monoclinic Y2Ga2Ge3 (C2/m) by ML-r²SCAN, quasi-harmonic to first order → r²SCAN orientation-averaged coefficient of linear thermal expansion at room temperature 13 ppm/K
rhombohedral BaLuO3 (R-3c) by ML-r2SCAN meta-GGA → predicted energy band gap 0.0 eV
Ba2Si3O8 (P21), Sc on Si's site by ML-HSE06 hybrid DFT (remark: further charges may be stable) → transition level ε(0/−) measured from the VBM 1.3 eV
Sc6S2N (P21/c) by ML-r²SCAN+rVV10 → predicted energy band gap 0.0 eV
La2TaNbO8 (C2/c) by ML-r2SCAN meta-GGA → hole effective mass 3 m₀
V3Ge on α-Ga2O3 (0001) by ML-r2SCAN meta-GGA → interfacial energy σ -0.6 J/m^2
trigonal LiPdGaF6 (P-31c) by ML-r2SCAN meta-GGA (remark: without LO-TO splitting) → maximum zone-center phonon frequency (no LO-TO splitting) 571 cm^-1
trigonal TlScSnCl6 (P312) by ML-HSE06 hybrid DFT → optical permittivity ε_opt 3.5
NbAs (001) grown on AlAs (110) by ML-r²SCAN+rVV10 (remark: this method failed a lab check) → work of interfacial separation 2.6 J/m^2
Ti5Al2C3 (0001) grown on ZrRu (111) by ML-r²SCAN+rVV10 (remark: this method failed a lab check) → work of interfacial separation 4.4 J/m^2
β-AlGaO3/β-AlInxGa1−xO3 (x = 0.25) heterojunction, pseudomorphic on β-Ga2O3(010) by an ML model of a dielectric-dependent hybrid + spin-orbit coupling (remark: this method failed a lab check) → VBM of the first layer relative to the second layer 0.1 eV
LaBi3Te6 (C2/m), (201) surface by an ML model of the study of adsorption in HSE06+D4 (starting from r²SCAN's structures) → hydrogen adsorption energy E_ads at the HSE06-D4 level 0.8 eV
amorphous Hf84Ta10W6 oxide by ML-r²SCAN+rVV10 (remark: a learned potential made the glass) → mass density ρ_m 9.0 g/cm^3
amorphous Zn65Ge21W14 oxide by ML-r²SCAN+rVV10 (remark: a learned potential made the glass) → elastic modulus (E) 74 GPa
monoclinic ZrO(SO3) (C2/c) by ML-r²SCAN+D4 → static relative permittivity 14
Hf0.8Ca0.2O1.8 glass by ML-r²SCAN with HSE06's shift (remark: a learned potential made the glass; this method failed a lab check) → predicted Tauc gap 5.6 eV